ML estimates for possibly hypothetical materials:

crystal	space group	functional	estimated energy band gap [eV]
trigonal Cu₂Hf₂Y₄TeO₁₁	P3, #143	ML-r2SCAN+rVV10	0.29
trigonal Bi₂Sn₈HgAl₉	P-3m1, #164	ML-DFT (r2SCAN)	0.00
orthorhombic Fe₈GeBi₂	Immm, #71	ML-DFT (r2SCAN)	0.00
cubic MnMoNbTi	F-43m, #216	ML-DFT (r2SCAN)	0.00
orthorhombic LiPdTi	Pnma, #62	ML-DFT (r2SCAN)	0.00
orthorhombic EuH₂	Pnma, #62	ML-DFT (r2SCAN)	0.27
monoclinic RuAg₃Cl₆	C2, #5	ML-r2SCAN+rVV10	0.33
tetragonal Al₂BeSiN₄	I-4, #82	ML-DFT (r2SCAN)	3.99